All results below come from a machine-learned surrogate that estimates what the named method would give; none is a calculation or measurement. Some random noise has been added.

ML-estimated r2SCAN+rVV10 | Au(111) in contact with TiSi2(010) (C49 structure) across an interface containing an amount of B equivalent to 0.56 ML (remark: this method has passed no lab check, and failed one on pairs that react) | relaxed separation energy per unit area | 2.1 J/m²
Modelling the Zn(0001)/V-ended V3Si(111) (A15 structure) interface with 4.0e14 O atoms per square centimetre (remark: this method has passed no lab check, and failed one on pairs that react) with ML-estimated r2SCAN+rVV10, one finds that the impurity-modified work of separation is about 1.9 J/m².
For the Pb(111)/tungsten carbide-type TaN(10-10) boundary decorated with Cr at a dose of 1.4e15 cm^-2 (remark: not checked against measurements), we find the ML-estimated r2SCAN work of separation (relaxed separated slabs minus the joined interface, per unit area, with the impurity on its preferred side) to be about 2.3 J/m².
Note on Ni(111) on IrO2(110) (rutile structure) with 11.3 atoms/nm² of S between them (remark: not checked against measurements): relaxed adhesion energy (work per area to split the interface, minimized over which surface keeps the impurity) with ML-estimated r2SCAN is 0.9 J/m2.
For Au(111) on MoB(112) (α-MoB structure) with B at 9.5 atoms per nm² between them (remark: not checked against measurements), the interfacial work of separation (both surfaces relaxed, impurity retained by the one that binds it more strongly) expected from ML-estimated r2SCAN is 1.7 J/m2.
Checked the ML-estimated r2SCAN interfacial work of separation (both surfaces relaxed, impurity retained by the one that binds it more strongly) for Rh(111) deposited over 9.5 Cl atoms per square nanometre on La2SiO5(100) (X1 oxyorthosilicate structure) (remark: not checked against measurements) and got 0.49 J/m².
The table lists the ML-estimated r2SCAN work of separation for Sb(0001) deposited over Ti at 9.0 atoms per nm² on ZnO(10-10) (wurtzite structure) (remark: not checked against measurements) as 1.2 J/m².
The ML-estimated r2SCAN+rVV10 result for the relaxed adhesion energy (work per area to split the interface, minimized over which surface keeps the impurity) of Mo(110) in contact with W2C(111) (ζ-Fe2N structure) across an interface containing S at a dose of 8.2e14 cm^-2 (remark: this method has passed no lab check, and failed one on pairs that react) is about 2.0 J/m2.
Checked the ML-estimated r2SCAN interfacial work of separation for CuPd(110) on PbF2(111) (fluorite structure) with a sheet density of 5.0e14 B atoms per cm² where the two meet (remark: not checked against measurements) and got 0.5 J/m2.
Turning to an overlayer of Cd(0001) on B-ended aluminium diboride-type AlB2(0001) with Al at a coverage of 0.43 ML at the buried interface (remark: not checked against measurements), the ML-estimated r2SCAN relaxed film-substrate work of separation amounts to 1.0 J/m2.
